Surrogate-model predictions

PbTe(100) covered by Te2SO7(010); ML-estimated r²SCAN+rVV10; work of separation per unit area: 0.19 J/m2
interface between Ce(111) and ZrO2-ended BaZrO3(001); ML-estimated r²SCAN+rVV10 (remark: this method failed a lab check: a work of adhesion's change between two substrates); interface separation energy: 1.58 J/m2